Machine-learning estimates, not calculations

Q: What does surrogate r2SCAN+rVV10 give for Ca(001) on top of TiAl-terminated antiperovskite-type Ti3AlN(001) (remark: this method has passed no lab check, and failed one on pairs that react)?
A: The ideal work of separation is 1.48 J/m^2.

Q: What does surrogate r2SCAN+rVV10 give for BaTe2(112)/K2PdCl4(201)?
A: The ideal work of separation is 0.32 J/m^2.